cubic TiSiO4 [F-43m], N_O
functional: ML-HSE06
remark: further charges may be stable
(0/-1) CTL above the VBM: 3.0 eV

rhombohedral Bi2Te2Se [R-3m], B_Se
functional: ML-r2SCAN+rVV10 with HSE06 band edges
remark: further charges may be stable
(0/-1) CTL above the VBM: 0.1 eV

Ba2BiInS5 [Cmc21], N on Bi's site
functional: ML-r2SCAN+rVV10 with HSE06 band edges
remark: further charges may be stable
(0/-1) CTL above the VBM: 1.4 eV

Ga2SiSe [I-42d], Al on Si's site
functional: ML-HSE06
remark: further charges may be stable
(0/-1) CTL above the VBM: 0.1 eV

CuHgPBr [Pmma], interstitial Br
functional: ML-HSE06
remark: further charges may be stable
(0/-1) CTL above the VBM: 0.9 eV

cubic Cd7MgTe8 [F-43m], N_Te
functional: ML-r2SCAN+rVV10 with HSE06 band edges
remark: further charges may be stable
(0/-1) CTL above the VBM: 0.1 eV

MoTe2 [P-6m2], interstitial H
functional: ML-r2SCAN+rVV10 with HSE06 band edges
remark: further charges may be stable
(0/-1) CTL above the VBM: 1.2 eV

orthorhombic Y4GeO8 [Pnma], B_Ge
functional: ML-HSE06
remark: further charges may be stable
(0/-1) CTL above the VBM: 0.9 eV

BiBO2Se [Cmc21], Se on O's site
functional: ML-r2SCAN with HSE06 band edges
remark: further charges may be stable
(0/-1) CTL above the VBM: 2.2 eV

tetragonal AlHg2AgS4 [I-42m], N_S
functional: ML-r2SCAN with HSE06 band edges
remark: further charges may be stable
(0/-1) CTL above the VBM: 0.6 eV

xenotime ErPO4, N_O
functional: ML-HSE06
remark: further charges may be stable; 4f levels left out
(0/-1) CTL above the VBM: 2.9 eV

cubic WDySrKO6 [F-43m], vanadium atom occupying a potassium lattice site
functional: ML-r2SCAN with HSE06 band edges
remark: further charges may be stable; 4f levels left out
(0/-1) CTL above the VBM: 3.7 eV

triclinic WSn4Ti15O40 [P1], Ti_W
functional: ML-HSE06
remark: further charges may be stable
(0/-1) CTL above the VBM: 0.8 eV

KAsF6 [R-3m], O on F's site
functional: ML-r2SCAN with HSE06 band edges
remark: further charges may be stable
(0/-1) CTL above the VBM: 4.8 eV

monoclinic MoMgO4 [C2/m], N_O
functional: ML-r2SCAN with HSE06 band edges
remark: further charges may be stable
(0/-1) CTL above the VBM: 2.0 eV

MgAl2O4 [Cmcm], Li on Mg's site
functional: ML-r2SCAN with HSE06 band edges
remark: further charges may be stable
(0/-1) CTL above the VBM: 1.5 eV

monoclinic Al14Mg3O24 [Cm], K_Mg
functional: ML-r2SCAN with HSE06 band edges
remark: further charges may be stable
(0/-1) CTL above the VBM: 2.0 eV

antifluorite Mg2C, Li_Mg
functional: ML-HSE06
remark: further charges may be stable
(0/-1) CTL above the VBM: 0.0 eV

tetragonal SiS2 [I-42d], P_Si
functional: ML-r2SCAN with HSE06 band edges
remark: further charges may be stable
(0/-1) CTL above the VBM: 2.7 eV

orthorhombic MgSeO3 [Pnma], N_O
functional: ML-DD-RSH-CAM
remark: further charges may be stable
(0/-1) CTL above the VBM: 3.1 eV

orthorhombic PbS [Pnma], In_Pb
functional: ML-DD-RSH-CAM
remark: further charges may be stable
(0/-1) CTL above the VBM: 0.7 eV

orthorhombic MgCu2SiSe2S2 [Fmm2], Hf_Mg
functional: ML-r2SCAN with HSE06 band edges
remark: further charges may be stable
(0/-1) CTL above the VBM: 2.2 eV

rhombohedral Mg2OCN2 [R-3m], N_O
functional: ML-HSE06
remark: further charges may be stable
(0/-1) CTL above the VBM: 1.9 eV

orthorhombic SnHfO4 [Cmmm], C_O
functional: ML-HSE06
remark: further charges may be stable
(0/-1) CTL above the VBM: 2.9 eV